Surrogate-model predictions

formula & symmetry & system & method & result \\
\hline
monoclinic HfO2 & - & Al_Hf-O_i pair & surrogate HSE06 & binding energy (positive if they attract) (Fermi level at the conduction band's bottom) 0.03 eV \\
zinc-blende GaAs & F-43m & complex of substitutional tantalum on the gallium sublattice and a sodium atom at an interstitial site & ML-estimated HSE06 & Fermi-level-dependent binding energy at the conduction band's bottom 0.22 eV \\
diamond-cubic Ge & Fd-3m & Ga substituting for Ge paired with Sb in place of one Ge atom & surrogate HSE06 & complex binding energy, Ga_Ge(-1) + Sb_Ge(+1) → Ga_Ge–Sb_Ge(0) 0.44 eV \\
4H-SiC & - & interstitial N paired with Be substituting for Si at nearest-neighbour distance & estimated HSE06 & association energy for Be_Si(-1) + N_i(+1) → Be_Si–N_i(0) 2.85 eV \\
h-BN & P63/mmc & extra F atom between lattice sites directly beside Ca at a site normally held by B & ML-HSE06 & binding energy at E_F = the valence band's top 1.43 eV \\
monoclinic ZrO2 & - & 1NN complex of the Zr monovacancy with an extra Li atom between lattice sites & surrogate HSE06 & association energy for v_Zr(-2) + Li_i(+1) → v_Zr–Li_i(-1) 2.62 eV \\
α-Al2O3 & - & Be at a site normally held by Al and a single C atom replacing O on neighbouring sites & estimated HSE06 & binding energy for all-neutral constituents 2.75 eV \\
rock-salt MgO & - & nearest-neighbor pair of N at an O site and Mn replacing a Mg atom & surrogate HSE06 & neutral binding energy 1.52 eV \\
InGaZnO4 & P2/m & complex of Cd substituting for In and Mg at an In site, an ordered alloy & ML-HSE06 & binding energy associated with Cd_In(0) + Mg_In(-1) → Cd_In–Mg_In(-1) 0.18 eV \\
wurtzite BeO & - & Hf in place of one Be atom paired with Hf at a Be site & ML-predicted HSE06 & fixed-charge binding energy (q = -3) 1.88 eV \\
silicon & - & nearest-neighbor pair of a phosphorus atom occupying a silicon site and cobalt on the silicon site & ML-HSE06 & binding energy evaluated at mid-gap 0.66 eV \\
hexagonal La2O3 & P-3m1 & nearest-neighbour configuration of C at a site normally held by La and a single N atom replacing O & ML-HSE06 & energy lowering upon pairing, C_La(+1) + N_O(-1) → C_La–N_O(0) 1.16 eV \\
β-Ga2O3 & - & K substituting for Ga adjacent to Mg at a site normally held by Ga & estimated HSE06 & binding energy (positive if they attract) (between neutral defects) 0.93 eV \\
2H-MoS2 & P63/mmc & Hf-on-Mo substitution and the B-on-Mo substitution side by side & ML-estimated HSE06 & binding energy (attraction positive) for B_Mo(-1) + Hf_Mo(-2) → B_Mo–Hf_Mo(-3) -0.2 eV \\
sinoite (Si2N2O) & - & nearest-neighbour configuration of one F atom in place of a host N atom and the O_N substitutional defect & surrogate HSE06 & binding energy of the -1 complex 1.53 eV \\
zinc-blende InP & - & silver at an indium site next to a Lu_In substitution & ML-estimated HSE06 & binding energy associated with Ag_In(-2) + Lu_In(0) → Ag_In–Lu_In(-2) 0.01 eV \\
bixbyite In2O3 & - & F atom at an interstitial site next to interstitial N & estimated HSE06 & complex binding energy, F_i(0) + N_i(+2) → F_i–N_i(+2) 0.97 eV \\
litharge-type SnO & - & Cd_Sn-Cr_i pair & ML-estimated HSE06 & energy released by the reaction Cd_Sn(-2) + Cr_i(+2) → Cd_Sn–Cr_i(0) 1.7 eV \\
hafnon, HfSiO4 & - & N substituting for O next to one Ti atom in place of a host Hf atom & ML-estimated HSE06 & binding energy of the pair in charge state -2 -0.39 eV \\
wurtzite gallium mononitride & - & complex of vanadium in an interstitial position and Fe incorporated on the Ga sublattice & estimated hybrid DFT (HSE06) & binding energy E$_b$ (energy released on pairing) for n-type limit, E$_F$ = E$_c$ 1.4 eV \\
anatase (TiO2) & - & B_Ti-V_Ti complex & ML-estimated HSE06 & binding energy (positive if they attract) (B_Ti(-1) + v_Ti(-4) → B_Ti–v_Ti(-5)) 0.2 eV \\
α-quartz SiO2 & - & interstitial Cr next to interstitial F & ML-HSE06 & binding energy (positive if they attract) (Cr_i(+2) + F_i(-1) → Cr_i–F_i(+1)) 3.08 eV \\
zincite (ZnO) & - & Zr on Zn's site next to a vacancy of O & estimated HSE06 & binding energy (positive if they attract) (Zr_Zn(+2) + v_O(+2) → Zr_Zn–v_O(+4)) -1.85 eV \\
bixbyite Y2O3 & - & 1NN complex of S on the O sublattice with N occupying one O site & estimated HSE06 & energy lowering upon pairing, N_O(+4) + S_O(+2) → N_O–S_O(+6) -0.55 eV \\